Surrogate-model predictions for real and hypothetical materials.

Formula & Space group & System & Theory & γ$_{surf}$ [J/m2] \\
\hline
Np$_3$PdSn$_3$ & C2/m, #12 & (20$\bar{1}$) face & ML-r2SCAN meta-GGA & 0.83 \\
Y7LuV8O32 & I-4 & (001) surface & ML-r2SCAN meta-GGA & 0.87 \\
Cr2MnAs2 & P42/nmc & (101) surface & ML-r2SCAN+rVV10 & 1.10 \\
Sc5AsSe5 & C2/m & (101) surface & ML-r2SCAN meta-GGA & 0.56 \\